Properties predicted by machine learning for known or invented materials:

Formula	Space group	Functional	Volume-specific absorption cross-section σ_abs/V of a small sphere in H₂O (700–1350 nm) [μm²/μm³]
tetragonal Hf2AgGe9Pt3	P4/mmm	ML-r²SCAN	3.40